LaSi2/GaN(0001) interface
functional: ML-r2SCAN
areal energy density of the interface: 0.7 J m⁻²

NbRh3/O-terminated diamond(110) interface
functional: ML-r2SCAN with HSE06 band edges
remark: this method failed a lab check
Schottky barrier height for electrons: 3.5 eV